Machine-learning estimates, not calculations

According to ML-HSE06, Cr interstitial carrying total charge +2 in 3C-SiC has a migration energy of 3.36 eV.